Every entry in this file is a machine-learned estimate of what the listed functional would return, not a calculated or measured result. Some random noise has been added.

The predicted association energy (energy released on pairing, with all species neutral) for SiGe (F-43m) with a single Co atom replacing Si sitting right next to Pd on the Ge sublattice, using surrogate HSE06, is about 0.3 eV.
Modelling an interstitial W atom as a nearest neighbour of Ni on the Ge sublattice in SiGe (F-43m) with surrogate HSE06, one finds that the neutral-state binding energy is 1.8 eV.
Next is As occupying one Ge site at the interface of Bi (arsenic type) on Ge(001) (remark: an idealized interface), where surrogate r2SCAN puts the interface segregation energy (lowest-energy interface site minus semiconductor bulk site) at about -0.6 eV.
Surrogate HSE06 predicts the defect-pair binding energy (all species neutral, positive for attraction) for a defect pair in θ-Al2O3 with Nb at a site normally held by Al next to Sc substituting for Al to be 0.7 eV.
Applied to an extra vanadium atom between lattice sites attached to a monovacancy with four Mg substituted in its first shell in silicon (remark: all defects neutral), surrogate HSE06 gives the binding energy of the added interstitial as 2.0 eV.
For the defect-pair binding energy for one As atom in place of a host S atom directly beside the Sn-on-Mo substitution in MoS2 (P63/mmc) (remark: all defects neutral), the surrogate HSE06 value is 0.31 eV.
As for Nb on the Ge sublattice directly beside interstitial F in germanium, the neutral-pair binding energy with surrogate HSE06 comes out at 2.2 eV.
According to surrogate HSE06, the total binding energy for a vacancy decorated with three P on adjacent substitutional sites in silicon (remark: all defects neutral) equals 5.3 eV.
The surrogate HSE06 value of the defect-pair binding energy for Fe substituting for Si with interstitial Sc as its nearest neighbour in SiGe, ordered as zinc blende (the real alloy is random) (remark: all defects neutral) is 2.39 eV.
Within the surrogate r2SCAN approximation, the dopant segregation energy (positive if the dopant prefers the semiconductor interior to every interface site) for Si on the Ge sublattice at the interface of Ir2Si on Ge(111) (remark: an idealized interface) takes the value -0.71 eV.
The segregation energy (best interface site versus semiconductor bulk, negative values favour pile-up) obtained with surrogate r2SCAN for an interface between Ti and Ge(110) containing one Fe atom in an interstitial position (remark: an idealized interface) is about -2.6 eV.
The table lists the surrogate HSE06 pairwise binding energy for an extra Zn atom between lattice sites and Cl at an interstitial site on neighbouring sites in zinc-blende AlAs (remark: all defects neutral) as about 1.4 eV.
